Ba2ZnAsP (Cmc21) | ML-r2SCAN+rVV10 | vibrational free energy (600 K) -205 meV/atom